Machine-learning estimates, not calculations

formula & method & remark & work of separation [J/m²] \\
\hline
Pd3Sn(111) on a Ge(110) substrate & ML-r2SCAN+rVV10 & this method failed a lab check: work of separation & 2.17 \\